Estimates, from a fitted model

# ML-estimated band gap energy [eV]; ML-estimated atomic volume Ω [Å³ per atom]; ML-estimated room-temperature thermal conductivity [W/m·K]; ML-estimated melting temperature T_m [K]
Ga0.62In0.38As0.76Sb0.24 0.62, 26, 5.2, 1095
H₃N₃O₉Sb₂ 3.67, 11.9, 1.89, 559
AgPrSe₂ 1.58, 25, 0.91, 1478
AlAg(WO4)2 3.16, 11.8, 1.80, 1301
CaHg₃Cl₅ 3.41, 27, 0.489, 610
Cu2ZnP2S6 2.51, 19.4, 1.54, 991
Sr3Ga2As4 1.14, 27, 1.51, 1485
CSi₀.₁Ge₀.₉ 2.58, 12.0, 126, 1824
CuFeSe₁.₉₆O₀.₀₄ 0.18, 21, 6.2, 1081
Cs₂TmSnP₃ 1.28, 32, 1.00, 1204
Zn₀.₉₈Co₀.₀₂S (space group P6₃mc, no. 186) 3.64, 19.8, 11.4, 1867
In₂AgPS₂ 1.51, 25, 1.42, 1198
LiBSe2 3.42, 18.2, 6.5, 1029
Mn2YbErS5 1.47, 21, 1.61, 1691
Cs₂Cd₀.₂Hg₅.₈S₇ 1.64, 28, 0.475, 958
ordered TlIn₀.₅Al₀.₅S₂ (space group I4/mcm, no. 140) 2.29, 25, 0.60, 1088
Tl₂GeSe₃ (space group Pnma, no. 62) 1.38, 29, 0.423, 736
Sn2SbS1.5Se0.5Cl3 1.92, 27, 0.63, 642
RbHgF₀.₇Br₂.₃ 2.96, 31, 0.428, 615
Cu₁.₆Bi₀.₄O 1.33, 14.6, 1.44, 1122
Al0.1Ga0.9P 2.28, 20, 28.2, 1619
Sr₂.₇Ca₀.₃Er₂B₄O₁₂ 6.12, 12.3, 2.01, 1751
Zn0.27Mn2.73O4 2.28, 10.7, 4.23, 1744
Cs₁.₇K₀.₃InGaS₄ 3.37, 30, 0.84, 1171
La₂.₆Sm₀.₄InGe₀.₅S₇ 2.40, 24, 0.85, 1537
K3Nb2TaSe11 1.23, 28, 0.75, 1014
CaNaCl₃ 7.28, 25, 1.57, 855
Pb₂.₅₇Sn₀.₄₃O₄ 2.52, 17.4, 1.12, 1049
GaSb₀.₆₁As₀.₃₉ 0.71, 26, 11.4, 1083
K₁.₅₆Ni₂.₁₇Ti₅.₈₃O₁₆ 2.32, 11.9, 2.53, 1776
KSnAsO₅ 3.95, 14.9, 3.21, 1467
Y₄InBiS₉ 1.79, 23, 0.80, 1542